Rough figures, taken from calculations and perturbed at random.

Our approximate HSE06 estimate of the binding energy (positive if they attract) (Fermi level at mid-gap) for the Sn-Mg pair (Sn<sub>Hf</sub>–Mg<sub>Hf</sub>) in baddeleyite-type hafnium dioxide is -0.4 eV.
The predicted transition level below conduction band (+2/0) for the H-F pair (H<sub>i</sub>–F<sub>O</sub>) in C-type yttrium(III) oxide, using approximate HSE06, is 2.3 eV.
This section concerns an InSe/WS<sub>2</sub> van der Waals heterostructure, whose electron barrier from the lower sheet into the upper in approximate r2SCAN+rVV10 with HSE06 band edges is about -0.42 eV.
According to approximate r2SCAN+rVV10 with HSE06 band edges, the electron barrier from the lower sheet into the upper for a SnS/GaSe van der Waals heterostructure equals 0.2 eV.
We consider Cu as an interstitial at the interface of Si0.5Ge0.5 on Si(110) (1.19×10¹⁴ per cm²) (remark: the alloy is an ordered stand-in), for which the approximate r²SCAN segregation energy (from the interior of Si0.5Ge0.5) is about -0.1 eV.
System: an YOI/GaSe van der Waals heterostructure; functional: approximate r2SCAN+rVV10 with HSE06 band edges; electron barrier from the lower sheet into the upper: about 0.64 eV.
According to approximate r²SCAN, the energy relative to the main interface site (as an interstitial, in the interface) for interfacial Cu_i in Si<sub>0.5</sub>Ge<sub>0.5</sub>/Ge(001) (sheet concentration of 1.55×10¹⁴ atoms/cm²) (remark: another sort of site lies lower; the alloy is an ordered stand-in) equals about 0.04 eV.
In the approximate HSE06 + SOC description of Ge/Si0.34375Ge0.65625 on Si0.15625Ge0.84375(001), the hole barrier from the first layer into the second is about 0.1 eV.
Note that the approximate r²SCAN binding energy (positive if they attract) (N_O(0) + N_O(+2) → N_O–N_O(+2)) for N on O's site next to N on O's site in InGaZnO4 (P2/m, an ordered alloy) (remark: the host may rearrange around N_O(+2)) is 2.55 eV.
We report the approximate HSE06 migration barrier (in all three dimensions) for migration of the Ti interstitial in cuprite dicopper oxide (2+ charge state) (remark: At the lowest form or the saddle a carrier is only weakly bound, and spreads over much of the supercell; The lowest form's or the saddle's largest moves, in the smaller cell and then in HSE06, add up to over 0.8 Å, so HSE06's value is less sure; At the highest saddle the closed shell isn't the lowest electronic state) as about 1.00 eV.
System: the Si-N pair (Si<sub>Zr</sub>–N<sub>O</sub>) in monoclinic zirconium oxide; functional: approximate HSE06; metastable transition level above valence band (0/-1): 1.8 eV.
The approximate HSE06 data give the binding energy (positive if they attract) (between neutral defects) for the vacancy-Ca pair (V<sub>N</sub>–Ca<sub>Ga</sub>) in gallium(III) nitride as 3.79 eV.
For the vacancy-O pair (V<sub>Si</sub>–O<sub>N</sub>) in sinoite (disilicon dinitride oxide) (remark: O_N–v_Si can rearrange into a lower defect; v_Si can rearrange into a lower defect), we find the approximate HSE06 binding energy (positive if they attract) (between neutral defects) to be 5.56 eV.
